CdMgP2O7 (C2, monoclinic) by ML-DFT (r2SCAN) (remark: without LO-TO splitting) => maximum zone-center phonon frequency (no LO-TO splitting) 1145 1/cm
AlK3SiO5 (Pna21, orthorhombic) by ML-DFT (r2SCAN) (remark: without LO-TO splitting) => maximum zone-center phonon frequency (no LO-TO splitting) 1038 1/cm